CsSrSbO3 (P3, No. 143), (0001) face by ML-DFT (PBEsol) => IP 3.38 eV
Ni4B3 on Si(111), with segregated Er by ML-r2SCAN meta-GGA => interfacial energy σ 0.09 J m-2
AgScS2 (Fd-3m, No. 227), neutral vacancy on the Ag sublattice, Ag-rich regime by ML-r2SCAN meta-GGA => formation energy E_f 0.52 eV
Li2SnGeS4 (Cm, No. 8) by ML-r2SCANh => high-frequency dielectric constant 5.87
CoMn15O32 (I-42m, No. 121) by ML-r2SCAN meta-GGA => estimated bandgap 0.81 eV
Ga2Ge4S11 (P42/mmc, No. 131) by ML-DD-RSH-CAM => estimated bandgap 3.30 eV
InSbS3 (Pnma, No. 62), H interstitial, in the growth environment that most promotes this defect by ML-r2SCAN+rVV10 with HSE06 band edges (remark: further charges may be stable) => defect formation energy with EF halfway between the VBM and CBM 0.73 eV
Li2SnF6 (P42/mnm) by ML-r2SCAN meta-GGA => ΔHf -2.98 eV/atom